Learned estimates of DFT results for possibly hypothetical materials (not calculations).

We ran ML-r2SCAN+rVV10 on EuScRh (space group P2$_1$/m) and found that its spin polarization P of the electric current is -25 %.